At the ML-hybrid DFT (HSE06) level, KCaAs (P4/nmm, no. 129) shows a high-frequency relative permittivity of 5.19.